orthorhombic RaPb4S5 (Immm)
functional: ML-r2SCAN shifted to the HSE06 gap + SOC
birefringence Δn at long wavelengths: 0.218

monoclinic Ga2AlAsS3 (Cm)
functional: ML-hybrid DFT (HSE06)
optical reflectivity at photon energies below Eg: 0.177

ZrSe (P4/nmm)
functional: ML-DFT (r2SCAN)
vib. free energy (200 K): 1.8 meV/atom

Ca2Sc2In5Ga6 (Cmcm)
functional: ML-DFT (r2SCAN)
volume-specific absorption cross-section σ_abs/V of a small sphere in H₂O (400–700 nm): 11.8 μm²/μm³

magnesium iodide (0001)/ruthenium(10-11), coincidence cell 3
functional: ML-r2SCAN+rVV10
shortest distance across the interface: 2.79 Å

tetragonal Ti2FePtSb2 (I-42d), Sn substitutional on Sb, Δμ at the growth limit of lowest defect ΔHf
functional: ML-r2SCAN with HSE06 band edges
remark: further charges may be stable
charge-state -1 formation energy (EF at the VB maximum): 0.86 eV

Zr5RhZn4 (P4/mmm)
functional: ML-DFT (r2SCAN)
ε2 at 0.75 eV excluding the intraband (Drude) term: 41.6

tetragonal MgAs2O4 (P42/mbc)
functional: ML-DFT (r2SCAN)
wavenumber ν̃ of the most intense IR line: 558 cm^-1